Estimated by a model fitted to DFT

Formula & Method & Work of separation [J/m^2] \\
\hline
cubic MgTe$_{2}$(110)/cubic AlP(110) stack & ML-predicted r2SCAN+rVV10 & 0.73 \\